README: all listed values are machine-learned estimates of what the stated method would give and should not be cited as calculations or measurements. Some random noise has been added.

For the Ir(111)-on-YTaO4(010) (M′-fergusonite structure) interface carrying B at 11.2 atoms per nm² (remark: not checked against measurements), ML-r2SCAN gives the work of separation as 1.3 J/m2.
Q: What is the ML-r2SCAN+rVV10 relaxed separation work for Bi(0001) on Mo-ended MoB2(0001) (rhombohedral MoB2 structure) with 5.6 atoms of F per square nanometre where the two meet (remark: this method has passed no lab check, and failed one on pairs that react)? A: 0.82 J/m².
For the complex formed when Cu at an interstitial site joins a monovacancy with three Ga substituted in its first shell in Ge (Fd-3m), the capture energy (drop in energy on adding one neutral interstitial to the neutral cluster) expected from ML-HSE06 is about 2.8 eV.
Q: What is the ML-r2SCAN relaxed separation energy per unit area for the interface between Sn(100) and Ta-ended TaB2(0001) (aluminium diboride structure) containing 8.1 O atoms per square nanometre (remark: not checked against measurements)? A: about 0.3 J/m2.
Entry for Sr(001) on rock salt-type ZrC(001) with S at an areal density of 13.2 nm^-2 trapped beneath the film (remark: this method has passed no lab check, and failed one on pairs that react): ML-r2SCAN+rVV10 relaxed separation work (lower of the values for leaving the impurity on the film or on the substrate) = about 0.3 J/m2.
For the trapping energy (energy released when the neutral cluster binds one more neutral interstitial) for W at an interstitial site attached to a single Zn4V defect in silicon, the ML-HSE06 value is about 1.8 eV.
What does ML-HSE06 give for the neutral binding energy (referenced to the two isolated neutral defects, positive if pairing is favoured) of the C-on-Si substitution with one S atom in an interstitial position as its nearest neighbour in α-quartz SiO2? 1.85 eV.
For the total binding energy (fully separated minus clustered, neutral charge states throughout) of a vacancy with one B and one Be on neighbouring lattice sites in Ge (Fd-3m), ML-HSE06 yields 0.9 eV.
Checked the ML-r2SCAN interfacial work of separation (both surfaces relaxed, impurity retained by the one that binds it more strongly) for the Ga(010)/WSi2(001) (molybdenum disilicide structure) interface with F at a coverage of 1/3 ML (remark: not checked against measurements) and got 0.9 J/m2.
When an interstitial Cu atom adjacent to O on the N sublattice in wurtzite GaN is treated with ML-HSE06, the pair binding energy (neutral charge states, negative if unbound) is 0.5 eV.
With ML-HSE06, the neutral-pair binding energy for Au at an interstitial site as a nearest neighbour of an interstitial Cu atom in bulk 2H-MoS2 is 1.2 eV.
The entry for the Zr interstitial in the interfacial region of YGa6/Si(001) (remark: an idealized interface) records the ML-r2SCAN interfacial segregation energy as -2.01 eV.
